Surrogate-model predictions

ML-predicted HSE06 predicts that the 1NN complex of one S atom in place of a host O atom with As at a site normally held by Ga in β-Ga2O3 has a binding energy with pair and constituents neutral of 0.28 eV.
estimated HSE06 predicts that the interstitial Cu atom with charge 0 in Ge (diamond-cubic) has a rate-limiting migration barrier of 0.15 eV.